Surrogate-model predictions

According to ML-HSE06, the Be_Si-Re_C pair in 4H-SiC (remark: shallow levels aren't counted) has a transition level above valence band (0/-1) of 2.47 eV.

According to ML-predicted r2SCAN, interstitially diffusing Hf in charge state +4 in InGaAs2 (ordered zinc-blende) has a long-range migration barrier of 1.67 eV.

At the estimated HSE06 level, a single Li interstitial next to one Mg atom in place of a host W atom in bulk 2H-WS2 shows a reaction energy gain for Mg_W(-3) + Li_i(+1) → Mg_W–Li_i(-2) of 1.56 eV.

At the surrogate HSE06 level, interstitially diffusing Ge in the 0 charge state in CaF2 (fluorite-type) shows a migration energy of 0.74 eV.

At the ML-HSE06 level, a single Mg atom replacing Hf adjacent to the Na interstitial in HfZrO4 (space group Pc) (an ordered alloy) shows a binding energy with the Fermi level at the conduction band's bottom of 0.48 eV.

At the estimated HSE06 level, tungsten substituting for silicon beside silver substituting for silicon in hafnon, HfSiO4 (remark: shallow levels aren't counted) shows a transition level above valence band (-2/-3) of 5.08 eV.

At the ML-HSE06 level, the C_O-Cl_O complex in rutile TiO2 (space group P42/mnm) shows a binding energy (positive if they attract) (C_O(-2) + Cl_O(+1) → C_O–Cl_O(-1)) of 0.13 eV.

According to surrogate HSE06, Ti on the Zn site paired with a Ni atom at an interstitial site in zinc-blende ZnTe (remark: shallow levels aren't counted) has a transition level for 0/-1 relative to the VBM of 2.12 eV.

According to ML-estimated r2SCAN, the Ta interstitial with charge 0 in zinc-blende ZnS has a hopping barrier for long-range diffusion of 1.22 eV.

At the ML-estimated HSE06 level, the In monovacancy immediately neighbouring substitutional Sn on the Zn site in InGaZnO4 (space group P2/m) (an ordered alloy) shows a binding energy for Sn_Zn(+2) + v_In(-3) → Sn_Zn–v_In(-1) of 2.01 eV.

At the estimated HSE06 level, a B_Ga substitution paired with a Ni_Ga substitution in wurtzite GaN (space group P63mc) shows a binding energy for B_Ga(0) + Ni_Ga(0) → B_Ga–Ni_Ga(0) of 0.18 eV.

At the ML-predicted HSE06 level, Al on the Sc site paired with P at a Sc site in cubic Sc2O3 (space group Ia-3) shows a binding energy (positive if they attract) (between neutral defects) of 0.4 eV.

At the ML-estimated r2SCAN level, substitutional Sn on the Si sublattice diffusing with a Si vacancy in fluorite-type CoSi2 shows a diffusion barrier of 2.09 eV.

At the ML-predicted HSE06 level, the nearest-neighbour pair of interstitial Cu and W occupying one Hf site in monoclinic HfO2 (space group P21/c) shows a binding energy (positive if they attract) (W_Hf(+1) + Cu_i(+1) → W_Hf–Cu_i(+2)) of 0.16 eV.

According to estimated HSE06, a complex of an interstitial Co atom and a single C atom replacing O at nearest-neighbour separation in rock-salt MgO has a binding energy (positive if they attract) (C_O(+3) + Co_i(+2) → C_O–Co_i(+5)) of -1.04 eV.

At the ML-estimated HSE06 level, B in place of one Ge atom paired with a Zn_Ge substitution in diamond-cubic Ge (space group Fd-3m) shows a binding energy at E_F = mid-gap of -0.6 eV.

At the estimated HSE06 level, the C_O substitutional defect immediately neighbouring an extra Ni atom between lattice sites in zincite (ZnO) shows a binding energy (positive if they attract) (Fermi level at the valence band's top) of -1.38 eV.

At the ML-estimated HSE06 level, Al substituting for Si next to Y in place of one Si atom in alpha-quartz SiO2 (space group P3221) (remark: shallow levels aren't counted) shows a (+1/0) level measured from the valence band maximum of 1.07 eV.

According to estimated HSE06, a N vacancy paired with a Cr atom at an interstitial site in β-Si3N4 has a fixed-charge binding energy (q = -1) of 3.47 eV.

At the ML-HSE06 level, Be at a site normally held by Ga paired with the Cu-on-Ga substitution at nearest-neighbour distance in beta-Ga2O3 shows a fixed-charge binding energy (q = -3) of -0.59 eV.

At the ML-estimated r2SCAN level, interstitial La atoms, q = +3 in AlAs (zinc-blende) shows a hopping barrier for long-range diffusion of 1.52 eV.

According to ML-estimated HSE06, Be substituting for B and P substituting for B on neighbouring sites in bulk hexagonal BN has a binding energy (positive if they attract) (Be_B(-1) + P_B(+2) → Be_B–P_B(+1)) of 2.14 eV.

At the estimated HSE06 level, a Ni interstitial beside Mg in place of one Zr atom in monoclinic ZrO2 shows an association energy for Mg_Zr(0) + Ni_i(+2) → Mg_Zr–Ni_i(+2) of 0.98 eV.

At the surrogate HSE06 level, a nearest-neighbor pair of an extra, interstitial hydrogen atom and an Al_Mo substitution in molybdenite (MoS2) (space group P63/mmc) shows a reaction energy gain for Al_Mo(-2) + H_i(+1) → Al_Mo–H_i(-1) of 1.35 eV.

According to surrogate r2SCAN, Ta_i^+2 in Y3Al5O12 (space group Ia-3d) (garnet) has a diffusion barrier of 1.36 eV.

According to ML-estimated HSE06, one Na atom in an interstitial position and the H_i defect on neighbouring sites in zinc-blende GaP (space group F-43m) (remark: shallow levels aren't counted) has an energy of the +2/0 transition above the valence band top of 0.74 eV.

According to ML-predicted HSE06, a nearest-neighbor pair of a H interstitial and substitutional Sc on the In sublattice in bixbyite In2O3 (space group Ia-3) has a binding energy (positive if they attract) (between neutral defects) of 0.17 eV.

At the surrogate HSE06 level, As on C's site next to interstitial vanadium (V, which isn't a vacancy) in C (space group Fd-3m) shows a binding energy (positive if they attract) (between neutral defects) of 3.29 eV.

At the estimated HSE06 level, Br occupying one O site next to Ba occupying one Al site in theta-Al2O3 shows a pair binding energy (Ba_Al(+1) + Br_O(+2) → Ba_Al–Br_O(+3)) of 0.93 eV.

According to ML-predicted HSE06, C substituting for O with F occupying one O site as its nearest neighbour in rhombohedral LaAlO3 has a complex binding energy, C_O(-1) + F_O(+1) → C_O–F_O(0) of 0.31 eV.

According to ML-predicted HSE06, Pd on Si's site next to interstitial Mn in silicon has an energy gain upon Pd_Si(-1) + Mn_i(+1) → Pd_Si–Mn_i(0) of 1.46 eV.

At the ML-estimated HSE06 level, the nearest-neighbour configuration of Cu at an interstitial site and Cl at an interstitial site in antiferrodistortive SrTiO3 shows a fixed-charge binding energy for Cl_i(0) + Cu_i(+1) → Cl_i–Cu_i(+1) of 0.17 eV.